{"formula": "ordered HgSe₀.₅S₀.₅", "sg": "Pna2₁, #33", "case": "(100) surface", "xc": "ML-RPBE", "adsorption energy of atomic hydrogen at the GGA-RPBE level [eV]": 0.6}
{"formula": "BaNiCuP2", "sg": "I-4m2", "case": "(001) surface", "xc": "ML-RPBE", "adsorption energy of atomic nitrogen at the GGA-RPBE level [eV]": 0.6}
{"formula": "Hg₂MgTiS₄", "sg": "I4̄2m, #121", "case": "(110) surface", "xc": "an ML model of the study of adsorption in HSE06+D4 (starting from r2SCAN's structures)", "adsorption energy of hydrogen from HSE06 with the D4 dispersion correction [eV]": 0.3}
{"formula": "SnSO4", "sg": "P42/m", "case": "(101) surface", "xc": "an ML model of the study of adsorption in HSE06+D4 (starting from r2SCAN's structures)", "H₂O adsorption energy (HSE06+D4) [eV]": -0.9}